{"formula": "LaInAg2", "sg": "P4/mmm", "xc": "ML-DFT-r2SCAN", "T_D [K]": 181}